Estimates, from a fitted model

ML-estimated lattice constant c [ångströms]:
hexagonal CsI₅K₃ (P6̄2c) = 12.04
Ce3RuCl3O6 (P63/m) = 7.45
Ba0.77Sr0.23MoO4 (I41/a) = 13.03
hexagonal Hf₀.₅₁Zr₀.₄₉B₂ (P6/mmm) = 4.139
tetragonal O₆Rh₂Se (P4₂/mnm) = 8.55
hexagonal Be₆CuIn₂ (P6̄2m) = 4.691
tetragonal CsH₆KLiN₃ (P4₂/m) = 8.26
trigonal Co₂Mn₂Nb₂O₉ (P3c1) = 13.15
rhombohedral Al₇LaNi₃ (R3̄c) = 12.77
Sr3LaRu2O9 (P63/mmc) = 14.79
rhombohedral Ce₃F₃SiSr₂ (R3) = 12.04
rhombohedral CsRh₇ (R3̄m) = 10.36
tetragonal CGdO₂Pt₂ (I4/mmm) = 7.87
tetragonal Al₁₂Mg₅Ru₄Si₆Y₅ (P4/mmm) = 5.26
rhombohedral Ag₄Bi₃Br₁₃O₃₆ (R3c) = 13.06
rhombohedral O₂RbY (R3̄m) = 20.54
tetragonal BaCo₁.₆₆₄Ni₀.₂₀₆As₁.₉₇P₀.₀₃ (I4/mmm) = 14.07
hexagonal Cl₉Nd₂Rb₃ (P6₃/mmc) = 11.13
hexagonal Co₄NdSb (P6/mmm) = 4.961
trigonal FeHfSe₃ (P31c) = 8.58
hexagonal GdSi₂ (gadolinium disilicide) (P6₃/mmc) = 7.27
CsLiCa2O3 (P42/mnm) = 9.66
tetragonal Ce₀.₄Gd₀.₆B₄ (P4/mbm) = 4.493
hexagonal Cl₃La₃O₆Ta (P6₃/m) = 5.28